Output of a DFT surrogate for materials that may not exist (not first-principles results)

When the In0.125Ga0.875As0.25Sb0.75–InP0.3125As0.6875 heterointerface, strained to InAs (001) is calculated with ML-HSE06+SOC (remark: this method failed a lab check), the VBM of the first layer relative to the second layer is 0.59 eV.
We ran ML-DFT (r2SCAN) on Te as a dilute alloying solute in tetragonal Si (I4_1/amd) and found that its solution energy referenced to the solute's elemental chemical potential is 1.37 eV.
When Hf5ZrMg4 (P4/mmm) is calculated with ML-DFT (r2SCAN), the ΔEf is 0.06 eV atom⁻¹.
When amorphous Al68Sr26Si6 oxide is calculated with ML-hybrid DFT (HSE06) (remark: a learned potential made the glass), the predicted E_gap (incl. tail states) is 5.03 eV.
We ran ML-DFT (r2SCAN) on the (110) tetragonal Tm2Co3NiIrS2 surface (P4/mbm) and found that its surface energy per unit area is 1.45 J/m2.
When triclinic C10H16N10OS2 (P-1) is calculated with ML-r²SCAN+rVV10, the average electron effective mass is 6.7 m0.
When the (010) orthorhombic HfO2 surface (Pbca) (from the bulk band edges) is calculated with ML-DFT (r2SCAN), the VBM depth below vacuum is 8.07 eV.
We ran ML-DFT (r2SCAN) on monoclinic Na2Mn2Si5O13 (C2/m) and found that its optical dielectric constant calculated with r2SCAN is 2.64.
We ran ML-DFT (r2SCAN) on the (110) tetragonal Mg4IrZn surface (P4/mmm) and found that its WF is 3.77 eV.
We ran ML-r²SCAN+rVV10 on the (0001) rhombohedral As2S2Se surface (R-3m) (from the bulk band edges) and found that its VBM depth below vacuum is 5.56 eV.
We ran ML-DFT (r2SCAN) on the Ta(Pd) alloy at 400 K and found that its free energy of solute segregation to grain boundaries is -0.57 eV.
When Pm-3m KMgF3(100) on I4/mcm CuAl2(101) is calculated with ML-r²SCAN+rVV10 (remark: this method failed a lab check), the work of separation (WoS) is 0.60 J/m2.
When tetragonal Ba4As2Te (I-42d) is calculated with ML-r²SCAN and r²SCAN+rVV10, the total (electronic + ionic) dielectric constant is 19.0.
When the Ga0.4375In0.5625As–Hg0.1875Zn0.5625Mg0.25Se heterointerface, strained to GaAs (001) is calculated with ML-HSE06+SOC (remark: this method failed a lab check), the CBM of the second layer relative to the first layer is 0.21 eV.
When the InP–AlSb0.4375As0.5625 heterointerface, strained to GaAs (110) is calculated with ML-HSE06+SOC (remark: this method failed a lab check), the CBM of the second layer relative to the first layer is 0.11 eV.
We ran ML-r²SCAN with HSE06 band edges on a chlorine dopant on an oxygen site (Cl_O) in tetragonal SrCaO2 (I4_1/amd) (in the growth environment that most promotes this defect) (remark: further charges may be stable) and found that its midgap formation energy is 0.20 eV.